Estimated by a model fitted to DFT

| formula | method | remark | work of separation [J/m²] |
|---|---|---|---|
| hexagonal Ho (0001)/C15 ScNi$_2$ (110) stack | ML-estimated r2SCAN+rVV10 | - | 3.55 |
| tetragonal TiH$_2$ (112)/tetragonal SnO$_2$ (110) stack | ML-estimated r2SCAN+rVV10 | this method failed a lab check: work of separation | 2.33 |
| P63/mcm Ti5Si3(10-10) on Fd-3m LuIr2(100) | ML-estimated r2SCAN+rVV10 | - | 4.47 |
| Pm-3m TbMg(100) on I-4 Cu2ZnSnSe4(100) | ML-estimated r2SCAN+rVV10 | this method failed a lab check: work of separation | 3.17 |
| I41/amd ScPO4(110) on Fm-3m MgO(100) | ML-estimated r2SCAN+rVV10 | - | 0.76 |
| cubic PrB$_6$ (111)/tetragonal NbP (101) stack | ML-estimated r2SCAN+rVV10 | - | 1.95 |
| cubic AuZn (100)/cubic Li$_2$S (110) stack | ML-estimated r2SCAN+rVV10 | this method failed a lab check: work of separation | 0.96 |
| tetragonal W$_2$B (001)/cubic RbBr (100) stack | ML-estimated r2SCAN+rVV10 | this method failed a lab check: work of separation | 0.47 |
| hexagonal Nb$_5$N$_6$ (0001)/rock-salt NdSb (100) stack | ML-estimated r2SCAN+rVV10 | - | 1.57 |
| P63/mmc Cr2AlC(0001) on P63/mmc AuSn(0001) | ML-estimated r2SCAN+rVV10 | - | 3.28 |
| P63mc MoN(10-10) on Pm-3m PbTiO3(100) | ML-estimated r2SCAN+rVV10 | this method failed a lab check: work of separation | 2.32 |
| hexagonal Sr (0001)/hexagonal Ru$_7$B$_3$ (0001) stack | ML-estimated r2SCAN+rVV10 | - | 2.81 |
| CsCl-type YbIn (110)/cubic PbS (110) stack | ML-estimated r2SCAN+rVV10 | this method failed a lab check: work of separation | 1.5 |
| zinc-blende BeTe (100)/cubic HfPdSn (100) stack | ML-estimated r2SCAN+rVV10 | - | 1.52 |
| fcc Cu (111)/tetragonal Nb$_4$N$_5$ (100) stack | ML-estimated r2SCAN+rVV10 | - | 2.13 |
| orthorhombic AlGaN$_2$ (010) [wurtzite (10-10)]/orthorhombic Ca$_2$Sn (100) stack | ML-estimated r2SCAN+rVV10 | - | 1.7 |